Estimates, from a fitted model

Columns: ML-estimated work function [eV]; ML-estimated Debye temperature θ_D [K]; ML-estimated atomic volume [Å³]
Ti₄Sn₅ | 4.27, 315, 20
AgPb₃I₇ | 4.82, 109, 38
PdSe₁.₈₇S₀.₀₅ | 4.98, 197, 21
Zn2Sn2IrS6 | 5.24, 266, 21
GeCH₆Br₃N | 4.78, 175, 16.2
In5Se4 | 4.33, 198, 27
SrRuS₃ [Pnma, orthorhombic] | 4.60, 296, 19.4
BiSeCl | 5.16, 149, 27
Ag₂EuAs₂S₆ | 5.24, 205, 22
MgB₆ | 4.12, 1127, 8.4